We used a machine-learned model to estimate what the named method would give for every value below; these are not calculations or measurements. Some random noise has been added.

ML-estimated r2SCAN+rVV10 | the interface between Al(001) and C49-type HfSi2(111) containing 0.70 ML of O (remark: this method has passed no lab check, and failed one on pairs that react) | relaxed work of separation | 0.9 J/m2
For the amorphous SiO2/SiGe3(001) heterointerface hosting Zn on the Si sublattice (remark: an idealized interface; a learned potential made the glass), the ML-estimated r2SCAN interface segregation energy is -0.5 eV.
For an empty Al lattice site and Bi occupying one As site in adjacent positions in the zinc-blende AlAs lattice, the binding energy (energy released when two neutral defects form a neutral pair) expected from ML-estimated HSE06 is 1.1 eV.
[ML-estimated r2SCAN] The segregation energy per atom (most stable interface position minus a position inside the semiconductor) for the Co interstitial at the interface that SiGe(110) forms with NiSi (remark: an idealized interface) is -2.0 eV.
Result for a vacancy with one Bi and one C on neighbouring lattice sites in germanium, ML-estimated HSE06 level, total association energy (energy released when the vacancy and all dopants come together, all species neutral): about 1.9 eV.
We report the ML-estimated r2SCAN segregation energy (negative when the best interface site is more stable than a site inside the semiconductor) for a single Cr interstitial sitting between the Au film and the Ge(111) surface (remark: an idealized interface) as -1.7 eV.
